Within ML-r2SCAN, the (100) face of MoOs$_4$Ga$_3$ intermetallic (I4/mmm, no. 139) is found to have a work function Φ of 4.9 eV.

As$_{41}$Se$_{37}$Ge$_{22}$ glass was studied in ML-r²SCAN+D3 (remark: a learned potential made the glass), where its formation energy equals 0.0 eV/atom.

Within ML-r²SCANh, AlAu$_2$BSe$_4$ (I-4, no. 82) is found to have an ε$_∞$ of 9.

Within ML-r2SCAN, the a-SiO$_2$/a-HfO$_2$ interface with Ge–V oxide interlayer (cation ratio 50:50) (remark: a learned potential made the glass; this method failed a lab check; the HfO2 is largely crystalline) is found to have a shift in threshold voltage of -0.18 V.

the InAlAs (87.5% In)/InAsP (37.5% P) heterojunction, pseudomorphic on In$_{0.625}$Al$_{0.375}$As(001) was studied in ML-HSE06 with spin–orbit coupling (remark: this method failed a lab check), where its ΔE$_c$ (InAs$_{0.625}$P$_{0.375}$ relative to In$_{0.875}$Al$_{0.125}$As) equals 0.0 eV.

Within ML-r²SCAN+rVV10, Os(0001) in contact with La$_2$SiO$_5$(100) (X1 oxyorthosilicate type) (remark: this method failed a lab check) is found to have a work of separation of 1.1 J/m2.

Within ML-r²SCAN+U, the (101) face of plutonium dioxide (Pnma, no. 62) is found to have an ionization energy of 5.6 eV.

Within ML-r²SCAN+rVV10, Ta(110) in contact with WSi$_2$(101) (molybdenum disilicide type) (remark: this method failed a lab check) is found to have a work of separation of 4.5 J/m2.